Task: estimate the ML-r²SCAN result for Li₂RbIn₃F₁₂ (R3̄m).
Answer: electron eff. mass (ab plane) 0.64 m0

Task: estimate the ML-r²SCAN result for Ni₃Mo₂WO₁₂ (I4₁/amd).
Answer: electron eff. mass (ab plane) 4.3 m0

Q: What does ML-r²SCAN give for Rb₈PuO₆ (R3̄)?
A: The electron eff. mass (ab plane) is 1.09 m0.

Q: What does ML-r2SCAN+rVV10 give for Te₃H₂O₄ (P4₁2₁2)?
A: The electron eff. mass (ab plane) is 2.11 m0.

Q: What does ML-r²SCAN give for Rb₃PtH₅ (P4/mbm)?
A: The electron eff. mass (ab plane) is 1.35 m0.

Task: estimate the ML-r²SCAN result for Na₄U₂Ni₃O₁₀ (P6₃/m).
Answer: electron eff. mass (ab plane) 11.3 m0

Q: What does ML-r2SCAN+rVV10 give for La2Te3 (R-3m)?
A: The electron eff. mass (ab plane) is 0.62 m0.

Task: estimate the ML-r²SCAN result for Ra₂Lu₂O₅ (P4/mmm).
Answer: electron eff. mass (ab plane) 0.47 m0

Task: estimate the ML-r2SCAN+rVV10 result for KTl2TaSe4 (I-42m).
Answer: electron eff. mass (ab plane) 1.31 m0

Task: estimate the ML-r²SCAN result for Dy₂PdGeO₆ (P4₂/mnm).
Answer: electron eff. mass (ab plane) 3.9 m0

Q: What does ML-r2SCAN+rVV10 give for CaLa2Ga2Se7 (R32)?
A: The electron eff. mass (ab plane) is 0.68 m0.

Task: estimate the ML-r²SCAN result for SrRuH8 (I4mm).
Answer: electron eff. mass (ab plane) 0.81 m0

Q: What does ML-r2SCAN+U give for Cd₃Fe₉O₁₆ (R3̄)?
A: The electron eff. mass (ab plane) is 2.45 m0.

Q: What does ML-r²SCAN give for Ba₃SrIrO₆ (R3̄c)?
A: The electron eff. mass (ab plane) is 5.8 m0.

Task: estimate the ML-r²SCAN result for Tl₂RaHf₂O₈ (P4̄2m).
Answer: electron eff. mass (ab plane) 0.37 m0

Q: What does ML-r2SCAN+rVV10 give for Ca₂Ag₃SnCl₂F₁₀ (I4̄)?
A: The electron eff. mass (ab plane) is 10.1 m0.